Machine-learning estimates, not calculations

germanium(100)/InGaP$_2$(001) [zincblende (100)] interface by ML-r²SCAN+rVV10 => work of separation 1.7 J/m²
cadmium silicon arsenide (110)/sodium bromide (100) interface by ML-r²SCAN+rVV10 => work of separation 0.24 J/m²
Nb$_6$C$_5$(110)/aluminum(100) interface by ML-r²SCAN+rVV10 => work of separation 3.01 J/m²
I4/mmm ZrH2(112) on P4/mmm Ca3BN3(110) by ML-r²SCAN+rVV10 (remark: this method failed a lab check: work of separation) => work of separation 1.49 J/m²
ZrPtGe(001)/tantalum monoboride (010) interface by ML-r²SCAN+rVV10 => work of separation 4.48 J/m²
platinum manganese (101)/Ir$_4$Si$_5$(001) interface by ML-r²SCAN+rVV10 => work of separation 3.03 J/m²
LuRh$_2$(111)/aluminum tetraoxycarbide (110) interface by ML-r²SCAN+rVV10 (remark: this method failed a lab check: work of separation) => work of separation 2.21 J/m²
copper tantalum selenide (110)/iron disulfide (100) interface by ML-r²SCAN+rVV10 => work of separation 0.71 J/m²